Output of a DFT surrogate:

Pd13P2 in P-1, no. 2 was studied in ML-r²SCAN, where its lowest of the three principal unscreened plasma energies equals 3.20 eV.